Compound  Symmetry  System  Theory  Remark  Result
platinum  -  Cu at infinite dilution  ML-r2SCAN  -  heat of solution from its element -0.45 eV
InGaAs (In fraction 0.5625)/In<sub>0.6875</sub>Ga<sub>0.3125</sub>As<sub>0.5625</sub>P<sub>0.4375</sub> heterostructure, strained to In<sub>0.5625</sub>Ga<sub>0.4375</sub>As (001)  -  -  ML-HSE06 + SOC  this method failed a lab check  electron barrier from the first layer into the second 0.14 eV
single-layer PtSe<sub>2</sub> in contact with PdBi<sub>2</sub>  -  -  ML-r2SCAN+rVV10  -  unrelaxed work of separation 0.43 J/m²
BaInSi  No. 194  (20-21) surface  ML-r2SCAN  -  work function 3.12 eV